Q: What does ML-r2SCAN+rVV10 give for orthorhombic Ga<sub>7</sub>Sn<sub>3</sub>B<sub>2</sub>Ir<sub>12</sub>Pt<sub>3</sub> (Cmce)?
A: The shear modulus is 84 GPa.

Q: What does ML-DD-RSH-CAM with spin-orbit coupling give for Lu2WO6 (P321)?
A: The estimated band gap is 5.93 eV.

Q: What does ML-r2SCAN+rVV10 give for a hexagonal CsBaBi(10-10) slab (P-62m)?
A: The surface energy is 0.40 J/m2.

Q: What does ML-r2SCAN give for Si<sub>0.49</sub>N<sub>0.23</sub>O<sub>0.03</sub>H<sub>0.25</sub> glass (2.348 g/cm3) (remark: a learned potential made the glass)?
A: The static dielectric constant is 9.9.

Task: estimate the ML-r2SCAN+rVV10 result for the interface between Cr(110) and matlockite-type BiOCl(001) (remark: this method failed a lab check).
Answer: work of separation 0.85 J/m²

Task: estimate the ML-r2SCAN result for tetragonal Li<sub>2</sub>Pd<sub>2</sub>H (P4/mmm).
Answer: bulk modulus 85 GPa

Q: What does ML-HSE06+SOC give for the Ga<sub>0.6875</sub>In<sub>0.3125</sub>Sb/Al<sub>0.875</sub>In<sub>0.125</sub>As interface grown on AlAs<sub>0.55</sub>Sb<sub>0.45</sub>(001) (remark: this method failed a lab check)?
A: The electron barrier from the first layer into the second is 0.03 eV.

Task: estimate the ML-r2SCAN result for an amorphous SiO<sub>2</sub>/HfO<sub>2</sub> gate stack with 50% Ca–50% Tb oxide dipole layer (remark: a learned potential made the glass; this method failed a lab check; the HfO2 is largely crystalline).
Answer: threshold shift -0.675 V